ML-r²SCAN+rVV10 shifted to the HSE06 gap predicts that Ca₂P₂Se₆ (space group R3̄, #148) has an estimated absorption onset relative to the band gap of 0.163 eV.

ML-r²SCAN+rVV10 shifted to the HSE06 gap gives Ba₃Se₂S (space group P3̄m1, #164) an estimated absorption onset relative to the band gap of 0.262 eV.

ML-r²SCAN+rVV10 shifted to the HSE06 gap gives SrBeGeSe₄ (space group Ama2, #40) an estimated absorption onset relative to the band gap of 0.629 eV.

ML-r²SCAN+rVV10 shifted to the HSE06 gap predicts that TiH4WN2O4 (space group P2/c) has an estimated absorption onset relative to the band gap of 0.218 eV.

ML-r²SCAN shifted to the HSE06 gap + spin-orbit coupling predicts that Rb3Y4Bi2Te6S3F3 (space group C2) has an estimated absorption onset relative to the band gap of 0.214 eV.

ML-r²SCAN shifted to the HSE06 gap + spin-orbit coupling predicts that FrRb₃K₂I₆ (space group C2/m, #12) has an estimated absorption onset relative to the band gap of 0.041 eV.

ML-r²SCAN shifted to the HSE06 gap + spin-orbit coupling gives AgTlZnTe₂ (space group C2/m, #12) an estimated absorption onset relative to the band gap of 0.178 eV.

ML-r²SCAN shifted to the HSE06 gap predicts that SnPt₃O₈ (space group Immm, #71) has an estimated absorption onset relative to the band gap of 0.591 eV.

ML-r²SCAN+U shifted to the HSE06 gap gives SrCoSbO₅ (space group C2/c, #15) an estimated absorption onset relative to the band gap of 0.111 eV.

ML-r²SCAN+U+rVV10 shifted to the HSE06 gap gives KCo₂RhBr₈ (space group R3̄, #148) an estimated absorption onset relative to the band gap of 0.088 eV.

ML-r²SCAN+rVV10 shifted to the HSE06 gap gives Al₂I₃BrF₂ (space group Amm2, #38) an estimated absorption onset relative to the band gap of 0.651 eV.

ML-r²SCAN shifted to the HSE06 gap predicts that Li6SbAs (space group I41/amd) has an estimated absorption onset relative to the band gap of 1.174 eV.

ML-r²SCAN+rVV10 shifted to the HSE06 gap gives KNaZn₂P₂ (space group P3̄m1, #164) an estimated absorption onset relative to the band gap of 0.046 eV.

ML-r²SCAN+rVV10 shifted to the HSE06 gap predicts that Sc₂Cr₃O₁₂ (space group Fmm2, #42) has an estimated absorption onset relative to the band gap of 0.135 eV.

ML-r²SCAN shifted to the HSE06 gap gives CaYAl₃O₇ (space group Cmm2, #35) an estimated absorption onset relative to the band gap of 0.251 eV.

ML-r²SCAN+rVV10 shifted to the HSE06 gap gives CsLi₂LaI₆ (space group R3̄, #148) an estimated absorption onset relative to the band gap of 0.104 eV.